Output of a DFT surrogate for materials that may not exist (not simulated directly)

Ca3Ge (Cmcm), (110) surface
functional: ML-r2SCAN
WF: 2.64 eV

AgBi15O8F32(01-1) (P1), from the bulk band edges
functional: ML-r2SCAN
ionization potential: 6.91 eV

La6Au5Zn(114) (Immm)
functional: ML-r2SCAN
surface energy per unit area: 0.85 J/m^2

P63mc AlN(10-10) covered by P42/mnm TaO2(100)
functional: ML-r2SCAN+rVV10
remark: this method failed a lab check
interface separation energy: 2.00 J/m^2

NiAl(110) on top of PtCoO2(11−20)
functional: ML-r2SCAN+rVV10
remark: this method failed a lab check
work of interfacial separation per unit area: 2.69 J/m^2

Y6GaSe5 (C2/m)
functional: ML-r2SCAN
bulk modulus K: 76 GPa

a-Si0.72Ti0.28OxNy (N/(N+O) = 0.2)
functional: an ML model of a learned potential
specific mass: 2.76 g/cm3

Bi2MgS4 (Cmce)
functional: ML-PBE0
static dielectric constant: 63.3

film of P21/c Pb2O3(10-1) on Fd-3m Ge(100)
functional: ML-r2SCAN+rVV10 with HSE06 band edges
valence-band edge of Pb2O3 above that of Ge: -1.56 eV

C2H5Cl (P21/c)
functional: ML-r2SCAN+rVV10
shear elastic modulus: 5.2 GPa

La4Y2O9 (P21/c), at T = 300 K
functional: ML-r2SCAN
κ_lat without phonon-isotope scattering: 1.88 W/m-K

Cu(001) on K-ended KMgF3(001) (cubic perovskite structure)
functional: ML-r2SCAN+rVV10 with HSE06 band edges
Schottky barrier to the conduction band: 5.56 eV